Estimates from a network trained on simulations for real and hypothetical materials (not calculations).

With ML-r²SCAN+rVV10 on a learned potential's paths, we obtain for v(Cd) migration in CdAl2SiAs4 (space group #121) (ion charge: 2, path: the easiest) an activation energy for migration of 1.16 eV. With ML-HSE06 on a learned potential's paths, we obtain for Se migration by the vacancy mechanism in Ba2ZrSe4 (space group I4/mmm) (charge: -2, path: the easiest) an activation energy for migration of 0.64 eV. With ML-r²SCAN on a learned potential's paths, we obtain for v(Si) migration in MoSi2 (space group #180) (path: the easiest) an activation energy for migration of 0.43 eV. Calculations on v(Si) migration in ZrSi (space group #62) (path: the easiest) with ML-r²SCAN on a learned potential's paths yield an activation energy for migration of 0.93 eV.